Values estimated by a neural network for possibly hypothetical materials (not first-principles results)

With ML-r2SCAN, we obtain for Cu2CoSiO5 [C2/m] a maximum sphere-projected spin moment of 2.58 Bohr magnetons.
With ML-r2SCAN+U, we obtain for Mn₁₀AlGeMoO₂₂ [P4₂nm] a maximum sphere-projected spin moment of 3.63 Bohr magnetons.
With ML-r2SCAN, we obtain for Cu3WPd3 [R-3m] a maximum sphere-projected spin moment of 0.44 Bohr magnetons.
With ML-r2SCAN, we obtain for Cr₂PtPd₉ [P4/mmm] a maximum sphere-projected spin moment of 3.36 Bohr magnetons.
With ML-r2SCAN, we obtain for LaFeZn₃ [Pm3̄m] a maximum sphere-projected spin moment of 2.33 Bohr magnetons.
Calculations on Ni₅Pt₄ [C2/m] with ML-r2SCAN yield a maximum sphere-projected spin moment of 0.96 Bohr magnetons.
With ML-r2SCAN, we obtain for Se₂FeAl₄Ge₂ [I4/mmm] a maximum sphere-projected spin moment of 1.41 Bohr magnetons.
With ML-r2SCAN+U, we obtain for Cs₂Fe₅Pd₄O₁₄ [P1̄] a maximum sphere-projected spin moment of 3.90 Bohr magnetons.
Calculations on Tl₂FeP₂S₄O₂ [Pm] with ML-r2SCAN+U yield a maximum sphere-projected spin moment of 3.33 Bohr magnetons.
Calculations on K₄MnNp₃O₁₂ [Im3̄m] with ML-r2SCAN+U yield a maximum sphere-projected spin moment of 4.06 Bohr magnetons.
With ML-r2SCAN+U, we obtain for Mg₃Fe₂Sb₂Rh₃O₁₄ [Pm] a maximum sphere-projected spin moment of 3.82 Bohr magnetons.
Calculations on YMn2CN [Cmcm] with ML-r2SCAN yield a maximum sphere-projected spin moment of 2.28 Bohr magnetons.
Calculations on Cr2O3Cl3 [P1] with ML-r2SCAN+U yield a maximum sphere-projected spin moment of 2.16 Bohr magnetons.
Calculations on Ce₃Cu₄O₄ [Immm] with ML-r2SCAN yield a maximum sphere-projected spin moment of 0.82 Bohr magnetons.
With ML-r2SCAN, we obtain for LaCuIrO₆ [P3̄1c] a maximum sphere-projected spin moment of 0.81 Bohr magnetons.
With ML-r2SCAN, we obtain for YMo(BO₃)₂ [R3̄] a maximum sphere-projected spin moment of 1.83 Bohr magnetons.
With ML-r2SCAN+U, we obtain for Rb11LiFe4O16 [P31m] a maximum sphere-projected spin moment of 2.76 Bohr magnetons.
With ML-r2SCAN+rVV10, we obtain for BaSrMnO₃ [Pnma] a maximum sphere-projected spin moment of 3.83 Bohr magnetons.
Calculations on MgBiNiO₅ [P2₁/c] with ML-r2SCAN+U yield a maximum sphere-projected spin moment of 1.94 Bohr magnetons.
With ML-r2SCAN, we obtain for Mn₂C [Pnnm] a maximum sphere-projected spin moment of 2.71 Bohr magnetons.
Calculations on TiCr5P3 [P21/m] with ML-r2SCAN yield a maximum sphere-projected spin moment of 2.46 Bohr magnetons.
Calculations on Ti4MoP6Pd5 [Pm] with ML-r2SCAN yield a maximum sphere-projected spin moment of 0.41 Bohr magnetons.
Calculations on LiCr37Te36 [Pm] with ML-r2SCAN yield a maximum sphere-projected spin moment of 3.48 Bohr magnetons.
With ML-r2SCAN+U, we obtain for CaNiH₃GaP₂O₁₀ [P4₂nm] a maximum sphere-projected spin moment of 1.71 Bohr magnetons.